Estimates, from a fitted model

Columns: ML-estimated elastic constant C44 [GPa]; ML-estimated thermal conductivity [W/(m K)]; ML-estimated atomic volume Ω [Å³ per atom]; ML-estimated melting point [K]; ML-estimated bulk modulus K [GPa]
SrH₂O₂ | 12.0 8.1 11.96 1000 32
Sr0.95Nd0.05 | 9.5 17.1 54.9 970 13
BaGa3 | 33.4 10.9 25.0 1100 44
AlB₂W₅ | 179 22.9 12.74 2600 320
Au0.7Pt0.3 [Fm-3m] | 45.7 170 16.29 1400 200
YbSe₁₂ | 9.4 0.89 27.8 610 18
BrLiO3 | 18.0 1.43 13.27 570 30
Ce₀.₇₇Gd₀.₂₃ | 22.4 6.8 33.6 960 23
ordered Na₁.₅Li₀.₅CrO₄ | 22.1 2.31 13.45 950 42
Ag0.9Au0.1 | 48.5 294 17.00 1200 110
K₂LiBiF₆ | 19.9 0.97 15.49 960 37
Dy2Zr2O7 [Fd-3m] | 91 1.92 13.15 2500 170
Hf₃Ge₇ | 74 11.1 17.75 1500 120
Pd₀.₉₂Ni₀.₀₈ | 84 66 14.53 1600 190
Cu₂Ge | 41.9 58 13.33 940 120
Ti0.96EuNb0.04O3 | 108 3.82 12.00 2200 190
K₀.₀₁Mg₀.₉₉O [#225] | 151 39.3 9.38 3000 160
Na₇TmS₅ | 20.9 2.28 22.7 1400 36
HoFe₀.₈Ni₁.₂B₂C | 69 18.2 10.78 1900 180
SrCo₂O₄ | 48.6 5.1 11.84 1800 130
EuMg0.24Ga1.76 [P4/nmm] | 37.1 4.66 23.7 1200 48
Rb₂NaBiBr₆ | 7.8 0.355 35.9 840 16
C₀.₉₅Sb₀.₀₅ | 50 91 9.38 1800 120
antiperovskite Li₃ClO | 48.7 4.39 11.54 1200 57